Values estimated by a neural network for real and hypothetical materials

ML-r2SCAN run on thallium in palladium at 800 K finished: ΔG_seg (bulk → GB) = -0.25 eV
ML-r2SCAN run on Ir in Ni at 550 K finished: ΔG_seg (bulk → GB) = -0.21 eV